Machine-learning estimates, not calculations

SnO2 (P42/mnm), Ti migration by the interstitial mechanism, rutile, charge +1 by ML-estimated r2SCAN -> migration barrier 0.77 eV